{"formula": "Mo(110)–YF3(010) interface", "xc": "ML-r²SCAN+rVV10", "remark": "this method failed a lab check", "separation work [J/m²]": 0.61}
{"formula": "Al(111)–SnO(001) interface", "xc": "ML-r²SCAN+rVV10", "remark": "this method failed a lab check", "separation work [J/m²]": 0.62}
{"formula": "Ta(110) on C-ended W2C(110) (ζ-Fe2N structure)", "xc": "ML-r²SCAN+rVV10", "remark": "this method failed a lab check", "separation work [J/m²]": 4.68}
{"formula": "Na(110) on BaSO4(100) (baryte structure)", "xc": "ML-r²SCAN+rVV10", "remark": "this method failed a lab check", "separation work [J/m²]": 0.33}
{"formula": "Ag(001)–BeO(10−10) interface", "xc": "ML-r²SCAN+rVV10", "remark": "this method failed a lab check", "separation work [J/m²]": 0.56}
{"formula": "W(110)–ScPO4(100) interface", "xc": "ML-r²SCAN+rVV10", "remark": "this method failed a lab check", "separation work [J/m²]": 1.02}
{"formula": "CoAl(110)–SnO2(110) interface", "xc": "ML-r²SCAN+rVV10", "remark": "this method failed a lab check", "separation work [J/m²]": 1.99}
{"formula": "Rh(001) on YAlO3(100) (orthorhombic perovskite structure)", "xc": "ML-r²SCAN+rVV10", "remark": "this method failed a lab check", "separation work [J/m²]": 1.73}
{"formula": "Al(001) on SiO2(001) (α-cristobalite structure)", "xc": "ML-r²SCAN+rVV10", "remark": "this method failed a lab check", "separation work [J/m²]": 1.55}
{"formula": "CuZn(110)–B-terminated Mo2B(001) interface", "xc": "ML-r²SCAN+rVV10", "remark": "this method failed a lab check", "separation work [J/m²]": 3.23}
{"formula": "V(110) on LaGaO3(120) (orthorhombic perovskite structure)", "xc": "ML-r²SCAN+rVV10", "remark": "this method failed a lab check", "separation work [J/m²]": 2.89}
{"formula": "Au(111)–NbB(010) interface", "xc": "ML-r²SCAN+rVV10", "remark": "this method failed a lab check", "separation work [J/m²]": 3.63}
{"formula": "Pd(111)–MgGa2O4(001) interface", "xc": "ML-r²SCAN+rVV10", "remark": "this method failed a lab check", "separation work [J/m²]": 1.09}
{"formula": "Re(0001)–Y2Si2O7(110) interface", "xc": "ML-r²SCAN+rVV10", "remark": "this method failed a lab check", "separation work [J/m²]": 1.20}
{"formula": "Sr(001) on YVO4(100) (zircon structure)", "xc": "ML-r²SCAN+rVV10", "remark": "this method failed a lab check", "separation work [J/m²]": 1.20}
{"formula": "Ag(111)–MoSi2(001) interface", "xc": "ML-r²SCAN+rVV10", "remark": "this method failed a lab check", "separation work [J/m²]": 2.24}